Estimates for ideal, clean interfaces

compound & method & remark & result \\
\hline
V(100) [Im$\bar{3}$m]/BaTiO$_3$(210) [P4mm] & estimated r2SCAN+rVV10 & this method failed a lab check: work of separation & work per unit area to separate the interface into two free surfaces 2.57 J/m^2 \\
SrZrO$_3$(010) [Pnma]/BeTe(110) [F$\bar{4}$3m] & estimated r2SCAN+rVV10 & - & work per unit area to separate the interface into two free surfaces 1.08 J/m^2 \\
PtSi(100) [Pnma]/Y$_3$Ge$_5$(011) [Fdd2] & estimated r2SCAN+rVV10 & - & work per unit area to separate the interface into two free surfaces 2.4 J/m^2 \\
AuSn$_4$(010) [Ccce]/ScSb(100) [Fm$\bar{3}$m] & estimated r2SCAN+rVV10 & - & work per unit area to separate the interface into two free surfaces 0.76 J/m^2 \\
TbNiSb(110) [F$\bar{4}$3m]/Si$_3$Ge(112) [P$\bar{4}$m2] [diamond structure (110)] & estimated r2SCAN+rVV10 & - & work per unit area to separate the interface into two free surfaces 2.1 J/m^2 \\
Pnma ZrGe(010) on Pm-3m HoTl(100) & estimated r2SCAN+rVV10 & - & work per unit area to separate the interface into two free surfaces 2.7 J/m^2 \\
Pd$_7$Se$_4$(010) [P2$_1$2$_1$2]/CaGeN$_2$(100) [I$\bar{4}$2d] & estimated r2SCAN+rVV10 & this method failed a lab check: work of separation & work per unit area to separate the interface into two free surfaces 1.87 J/m^2 \\
Y$_4$C$_5$(010) [Pbam]/PrCd(100) [Pm$\bar{3}$m] & estimated r2SCAN+rVV10 & - & work per unit area to separate the interface into two free surfaces 2.35 J/m^2 \\
Im-3m Mo(100) on Pm-3n Mo3Ga(100) & estimated r2SCAN+rVV10 & - & work per unit area to separate the interface into two free surfaces 5.1 J/m^2 \\
SrMg(100) [Pm$\bar{3}$m]/WSi$_2$(101) [I4/mmm] & estimated r2SCAN+rVV10 & - & work per unit area to separate the interface into two free surfaces 2.52 J/m^2 \\
TlBr(110) [Pm$\bar{3}$m]/RuSi(110) [P2$_1$3] & estimated r2SCAN+rVV10 & - & work per unit area to separate the interface into two free surfaces 0.72 J/m^2 \\
Ti$_3$AlC$_2$(0001) [P6$_3$/mmc]/NbRh$_3$(100) [Pm$\bar{3}$m] & estimated r2SCAN+rVV10 & - & work per unit area to separate the interface into two free surfaces 5.59 J/m^2 \\
Pt(111) on top of YTaO$_4$($\bar{1}$11) & estimated r2SCAN+rVV10 & this method failed a lab check: a work of adhesion's change between two substrates & reversible work per unit area to separate the interface into two free surfaces 1.07 J/m^2 \\
Hf$_2$Te(100) [C2/m]/GeS(001) [Pnma] & estimated r2SCAN+rVV10 & this method failed a lab check: work of separation & work per unit area to separate the interface into two free surfaces 1.21 J/m^2 \\
Pd$_2$Ge(10$\bar{1}$0) [P$\bar{6}$2m]/AgTaF$_6$(001) [P4$_2$/mcm] & estimated r2SCAN+rVV10 & this method failed a lab check: work of separation & work per unit area to separate the interface into two free surfaces 0.95 J/m^2 \\
ScB$_{12}$(111) [Fm$\bar{3}$m]/PbSe(111) [Fm$\bar{3}$m] & estimated r2SCAN+rVV10 & this method failed a lab check: work of separation & work per unit area to separate the interface into two free surfaces 0.83 J/m^2 \\
IrAs$_3$(100) [Im$\bar{3}$]/PbTiO$_3$(210) [P4mm] & estimated r2SCAN+rVV10 & - & work per unit area to separate the interface into two free surfaces 0.9 J/m^2 \\
Pm-3m HoTl(110) on I4/mmm Ba4Sb2O(101) & estimated r2SCAN+rVV10 & this method failed a lab check: work of separation & work per unit area to separate the interface into two free surfaces 1.01 J/m^2 \\
Ti$_5$Se$_4$(100) [I4/m]/Hf$_2$Ge(112) [I4/mcm] & estimated r2SCAN+rVV10 & - & work per unit area to separate the interface into two free surfaces 1.72 J/m^2 \\
LaCu$_2$(10$\bar{1}$1) [P6/mmm]/Au(100) [Fm$\bar{3}$m] & estimated r2SCAN+rVV10 & - & work per unit area to separate the interface into two free surfaces 2.7 J/m^2 \\
ZrRu(110) [Pm$\bar{3}$m]/Hf(10$\bar{1}$0) [P6$_3$/mmc] & estimated r2SCAN+rVV10 & - & work per unit area to separate the interface into two free surfaces 3.86 J/m^2 \\
AlF$_3$(10$\bar{1}$4) [R$\bar{3}$c]/Ca$_3$BiN(110) [Pm$\bar{3}$m] & estimated r2SCAN+rVV10 & - & work per unit area to separate the interface into two free surfaces 0.96 J/m^2 \\
Fd-3m TiW(110) [bcc (110)] on Fm-3m SnTe(110) & estimated r2SCAN+rVV10 & this method failed a lab check: work of separation & work per unit area to separate the interface into two free surfaces 2.3 J/m^2 \\
Ti$_2$AlN(0001) [P6$_3$/mmc]/LaZn$_5$(0001) [P6/mmm] & estimated r2SCAN+rVV10 & - & work per unit area to separate the interface into two free surfaces 3.88 J/m^2 \\